# Approximate values from a learned model

Crystal	Functional	Remark	Result
As29Te29S22Ge20 glass	ML-r²SCAN+D3	a learned potential made the glass	formation energy 0.0 eV/atom
niobium(110)/1L-ZrNCl junction	ML-r²SCAN+rVV10 with HSE06 band edges	this method failed a lab check	electron barrier -0.2 eV